Output of a DFT surrogate for known or invented materials (not calculations).

Formula & Theory & Energy per unit area to separate the interface into unrelaxed slabs [J/m2] \\
\hline
1L-Sb$_{2}$Te$_{3}$ supported on HfN(100) & ML-r2SCAN+rVV10 & 1.6 \\
monolayer Bi2Se3 on Hf(0001) & ML-r2SCAN+rVV10 & 5.2 \\
1L-α-In$_{2}$Se$_{3}$ (octahedral In down) supported on CoSi$_{2}$(111) & ML-r2SCAN+rVV10 & 1.2 \\
1L-WSSe (S side down) supported on V(110) & ML-r2SCAN+rVV10 & 1.9 \\
1L-Bi$_{2}$Te$_{3}$ supported on Td-MoTe$_{2}$ & ML-r2SCAN+rVV10 & 0.3 \\
1L-MoTe$_{2}$ supported on Pb(100) & ML-r2SCAN+rVV10 & 0.4 \\
1L-α-In$_{2}$Se$_{3}$ (octahedral In down) supported on Sc(0001) & ML-r2SCAN+rVV10 & 6.6 \\
monolayer InSe on TiTe2 & ML-r2SCAN+rVV10 & 0.3 \\
1L-MoSi$_{2}$N$_{4}$ supported on Re(0001) & ML-r2SCAN+rVV10 & 0.5 \\
1L-ZrS$_{3}$ supported on Sc(10$\bar{1}$0) & ML-r2SCAN+rVV10 & 6.5 \\
monolayer h-BN on VN(100) & ML-r2SCAN+rVV10 & 0.4 \\
monolayer PdSe2 on Al(100) & ML-r2SCAN+rVV10 & 3.7 \\
monolayer arsenene on Sn(100) & ML-r2SCAN+rVV10 & 0.4 \\
1L-HfS$_{2}$ supported on Ti(10$\bar{1}$1) & ML-r2SCAN+rVV10 & 3.3 \\
1L-α-In$_{2}$Se$_{3}$ (tetrahedral In down) supported on Rh(111) & ML-r2SCAN+rVV10 & 1.2 \\
1L-PtSe$_{2}$ supported on HfSiS & ML-r2SCAN+rVV10 & 0.3 \\
1L-SnS supported on ZrTe$_{2}$ & ML-r2SCAN+rVV10 & 0.3 \\
1L-MoSi$_{2}$N$_{4}$ supported on Sn(101) & ML-r2SCAN+rVV10 & 0.3 \\
1L-Sb$_{2}$Te$_{3}$ supported on Fe(110) & ML-r2SCAN+rVV10 & 2.3 \\
1L-WSSe (Se side down) supported on Cu$_{3}$Au(111) & ML-r2SCAN+rVV10 & 0.6 \\
1L-α-In$_{2}$Se$_{3}$ (tetrahedral In down) supported on Ag(100) & ML-r2SCAN+rVV10 & 0.6 \\
1L-PtS$_{2}$ supported on Bi(01$\bar{1}$2) & ML-r2SCAN+rVV10 & 0.4 \\
1L-MoTe$_{2}$ supported on Pb(110) & ML-r2SCAN+rVV10 & 0.4 \\
monolayer antimonene on ZrN(100) & ML-r2SCAN+rVV10 & 1.4 \\
1L-HfS$_{2}$ supported on ZrN(100) & ML-r2SCAN+rVV10 & 1.7 \\
1L-SnSe$_{2}$ supported on Pd(100) & ML-r2SCAN+rVV10 & 2.6 \\
1L-α-In$_{2}$Se$_{3}$ (octahedral In down) supported on Re(0001) & ML-r2SCAN+rVV10 & 2.9 \\
monolayer GaS on TiN(110) & ML-r2SCAN+rVV10 & 1.9 \\
1L-α-In$_{2}$Se$_{3}$ (tetrahedral In down) supported on NiTe$_{2}$ & ML-r2SCAN+rVV10 & 0.3 \\
1L-antimonene supported on IrO$_{2}$(110) & ML-r2SCAN+rVV10 & 2.4 \\
monolayer phosphorene on Zr(0001) & ML-r2SCAN+rVV10 & 5.2 \\